Learned estimates of DFT results for materials that may not exist (not first-principles results).

Calculations on AuLiBeSiTe4 (space group I-4) with ML-DD-r²SCANH with spin-orbit coupling yield an estimated band gap of 1.6 eV.

With ML-HSE06, we obtain for Tb₂Au₂Sn (space group P4/mbm) (remark: 4f levels left out) an estimated band gap of 0.0 eV.

With ML-HSE06, we obtain for C10H21NO7 (space group Pmmm) an estimated band gap of 6.3 eV.

Calculations on Zr₆Zn₂P₄CCl₁₆ (space group P1̄) with ML-HSE06 yield an estimated band gap of 1.9 eV.